Estimates, from a fitted model

# ML-estimated characteristic Debye temperature [K]; ML-estimated formation enthalpy [eV/atom]; ML-estimated average volume per atom [Å³]
Ti$_{0.8}$Zr$_{0.2}$Al$_{2}$: 615, -0.46, 16.25
LiScSe2O6: 351, -2.0, 13.76
GdCd$_{3}$P$_{3}$: 265, -0.61, 23.0
HfBiAu: 179, -0.40, 22.4
LaPdSi: 243, -1.0, 21.8
HfScTiVZr: 244, -0.10, 20.2
CuLaO$_{4}$Sr: 423, -2.6, 13.32
Ti$_{2}$AgGaSe$_{6}$: 208, -0.9, 22.9